These calculated values have been blurred a little, so none is exact

Formula	Symmetry	Case	Theory	Result
monoclinic HfO₂	No. 14	magnesium dopant on a hafnium site next to a titanium dopant on a hafnium site	approximate HSE06	transition level above valence band (0/-2) 0.95 eV
ordered Hf₀.₅Zr₀.₅O₂	No. 7	carbon dopant on an oxygen site next to a scandium dopant on a hafnium site, chemically ordered alloy	approximate HSE06	transition level above valence band (+2/+1) 2.8 eV
Si	-	substitutional germanium atom next to hydrogen in an interstitial position	approximate HSE06	transition level above valence band (+1/-1) 0.38 eV